an ML model of a dielectric-dependent hybrid+SOC predicts that a KNbO<sub>3</sub>/AgTaO<sub>3</sub> heterostructure, (001) orientation, at the in-plane lattice constant of NdScO<sub>3</sub> (remark: this method failed a lab check) has an electron barrier from the first layer into the second of 0.77 eV.
ML-r2SCAN predicts that the (10-10) surface of Ca3FeN3 (P63/m) has a work function of 2.51 eV.
ML-r2SCAN+rVV10 predicts that the In (001)/ML ZrSe<sub>2</sub> contact has a unrelaxed work of separation of 0.50 J/m².
ML-r2SCAN+rVV10 predicts that Sr<sub>4</sub>AgSb<sub>9</sub>Te<sub>6</sub> (Pmmm) has an energy of formation of -0.69 eV per atom.
ML-r2SCAN gives Rb<sub>4</sub>TiPo<sub>2</sub>Te<sub>4</sub>C<sub>3</sub>Se<sub>2</sub> (P-1) a hole mass of 1.00 m_e.
ML-r2SCAN+rVV10 predicts that amorphous Sn10Se54S31Te5 (remark: a learned potential made the glass) has a formation energy of 0.01 eV/atom.
ML-r2SCAN+rVV10 predicts that Os (0001) in contact with CaF<sub>2</sub> (111) (fluorite structure) (remark: this method failed a lab check) has a work of separation of 0.53 J/m².
ML-r2SCAN predicts that the PtAl<sub>2</sub>/GaAs (100) contact has an interface energy of 1.02 J/m².